Machine-learning estimates, not calculations

At the ML-estimated hybrid DFT (HSE06) level, the P–Be complex (P(Ge)–Be(i)) in Ge shows a pair binding energy for neutral pair from neutral constituents (energy released on pairing) of 0.46 eV. According to ML-predicted hybrid DFT (HSE06), the Ag–Se complex (Ag(Si)–Se(Si)) in Si has a pair binding energy for Ag(Si)[0] + Se(Si)[+] → (Ag(Si)–Se(Si))[+] (energy released on pairing) of 1.76 eV. According to ML-estimated hybrid DFT (HSE06), Be diffusing interstitially in SeZn (doubly positive) has a migration barrier of 0.73 eV. At the ML-hybrid DFT (HSE06) level, Ga on Zn's site next to P on Zn's site in zinc-blende ZnS (F-43m) shows a pair binding energy for Ga(Zn)[+] + P(Zn)[-] → (Ga(Zn)–P(Zn))[0] (energy released on pairing) of 0.75 eV. At the surrogate hybrid DFT (HSE06) level, the Re–H complex (Re(La)–H(i)) in hexagonal La2O3 (remark: shallow levels aren't counted) shows a triple acceptor level (3-/2-) above Ev of 4.76 eV. According to estimated hybrid DFT (HSE06), Ta diffusing interstitially in zircon-type O4SiZr (#141) (net charge +5) has a migration barrier of 1.11 eV. According to estimated hybrid DFT (HSE06), interstitial Cr next to interstitial O in monoclinic HfO2 (P21/c) (remark: shallow levels aren't counted) has a triple acceptor level (3-/2-) below Ec of 0.38 eV. At the estimated DFT (r2SCAN) level, S migration by the interstitial mechanism in CaF2 (Fm-3m) (fluorite-type, charge -2) shows a migration barrier of 1.59 eV. At the ML-hybrid DFT (HSE06) level, N on O's site next to Sn on Ga's site in β-Ga2O3 (C2/m) shows a pair binding energy for N(O)[+] + Sn(Ga)[+] → (N(O)–Sn(Ga))[2+] (energy released on pairing) of -0.52 eV. According to ML-hybrid DFT (HSE06), Mg on Cd's site next to interstitial Be in zinc-blende CdTe (F-43m) (remark: shallow levels aren't counted) has a transition level (0/2+) above Ev of 1.48 eV. According to estimated hybrid DFT (HSE06), C on O's site next to S on O's site in alpha-Al2O3 (R-3c) has a pair binding energy for C(O)[0] + S(O)[0] → (C(O)–S(O))[0] (energy released on pairing) of 1.26 eV. According to ML-hybrid DFT (HSE06), the Ba–Lu complex (Ba(Zr)–Lu(Zr)) in monoclinic O2Zr has a pair binding energy for Ba(Zr)[2-] + Lu(Zr)[-] → (Ba(Zr)–Lu(Zr))[3-] (energy released on pairing) of -0.25 eV. At the ML-hybrid DFT (HSE06) level, the Be–C complex (Be(In)–C(O)) in bixbyite In2O3 shows a pair binding energy for Be(In)[-] + C(O)[6+] → (Be(In)–C(O))[5+] (energy released on pairing) of 4.24 eV. At the estimated hybrid DFT (HSE06) level, the Cu–Li complex (Cu(Ga)–Li(Ga)) in AsGa shows a pair binding energy for Cu(Ga)[2-] + Li(Ga)[2-] → (Cu(Ga)–Li(Ga))[4-] (energy released on pairing) of -1.19 eV. At the estimated hybrid DFT (HSE06) level, the Fe–Co complex (Fe(In)–Co(i)) in CuAu-I ordered As2GaIn (#115) (ordered alloy phase) shows a pair binding energy for Fe(In)[-] + Co(i)[+] → (Fe(In)–Co(i))[0] (energy released on pairing) of 0.6 eV. According to estimated hybrid DFT (HSE06), Ga on Ce's site next to Si on Ce's site in ceria (CeO2) (Fm-3m) has a pair binding energy for Ga(Ce)[-] + Si(Ce)[0] → (Ga(Ce)–Si(Ce))[-] (energy released on pairing) of 0.47 eV. According to ML-predicted hybrid DFT (HSE06), Ag on Al's site next to Hf on Al's site in wurtzite AlN (P63mc) (remark: shallow levels aren't counted) has a donor level (0/+) above Ev of 0.73 eV. According to ML-estimated hybrid DFT (HSE06), N on Se's site next to Zn on W's site in 2H-WSe2 (P63/mmc) has a pair binding energy for Fermi level in the middle of the gap (energy released on pairing) of -0.26 eV. At the estimated hybrid DFT (HSE06) level, the Sn–O complex (Sn(Zn)–O(i)) in OZn shows a pair binding energy for Sn(Zn)[+] + O(i)[0] + e⁻ → (Sn(Zn)–O(i))[0] (energy released on pairing) of 0.7 eV. According to ML-predicted hybrid DFT (HSE06), the Al–Al complex (Al(Si)–Al(Si)) in beta-N4Si3 (remark: shallow levels aren't counted) has a double acceptor level (2-/-) above Ev of 1.58 eV. At the estimated hybrid DFT (HSE06) level, Sn on Ge's site next to interstitial C in zinc-blende SiGe (F-43m) (an ordered alloy) shows a pair binding energy for Sn(Ge)[0] + C(i)[0] → (Sn(Ge)–C(i))[0] (energy released on pairing) of 0.26 eV. According to estimated hybrid DFT (HSE06), the Ru–K complex (Ru(C)–K(i)) in 4H-CSi (remark: shallow levels aren't counted) has a transition level (3+/4+) above Ev of 0.37 eV. According to ML-predicted hybrid DFT (HSE06), the Mo–vacancy complex (Mo(Ge)–V(Ge)) in alpha-quartz GeO2 has a pair binding energy for Mo(Ge)[+] + V(Ge)[0] → (Mo(Ge)–V(Ge))[+] (energy released on pairing) of 2.17 eV. At the surrogate hybrid DFT (HSE06) level, the C–Cr complex (C(Te)–Cr(i)) in TeZn shows a pair binding energy for neutral pair from neutral constituents (energy released on pairing) of 2.38 eV. At the ML-predicted DFT (r2SCAN) level, Ag diffusing interstitially in tetragonal OSn (#129) (doubly positive) shows a migration barrier of 0.58 eV. According to surrogate hybrid DFT (HSE06), the Se–O complex (Se(As)–O(i)) in zincblende AsB has a pair binding energy for neutral pair from neutral constituents (energy released on pairing) of 0.18 eV. At the ML-predicted hybrid DFT (HSE06) level, the C–S complex (C(O)–S(O)) in Cu2O (#224) (remark: shallow levels aren't counted) shows a double acceptor level (2-/-) above Ev of 1.81 eV. According to ML-estimated hybrid DFT (HSE06), the Mn–vacancy complex (Mn(W)–V(S)) in 2H-S2W has a pair binding energy for Mn(W)[0] + V(S)[0] → (Mn(W)–V(S))[0] (energy released on pairing) of 0.4 eV. According to surrogate hybrid DFT (HSE06), the Hf–N complex (Hf(Ga)–N(i)) in GaN has a pair binding energy for Hf(Ga)[+] + N(i)[-] → (Hf(Ga)–N(i))[0] (energy released on pairing) of 1.47 eV. According to ML-estimated hybrid DFT (HSE06), F on O's site next to interstitial K in α-quartz SiO2 (P3221) has a pair binding energy for Fermi level at the valence band maximum (energy released on pairing) of -0.86 eV. According to surrogate hybrid DFT (HSE06), the Hf–Co complex (Hf(B)–Co(i)) in cubic BN (remark: shallow levels aren't counted) has a triple donor level (2+/3+) below Ec of 4.7 eV. According to ML-predicted hybrid DFT (HSE06), the P–Re complex (P(Al)–Re(Al)) in AlAs (remark: shallow levels aren't counted) has a double donor level (+/2+) above Ev of 0.96 eV.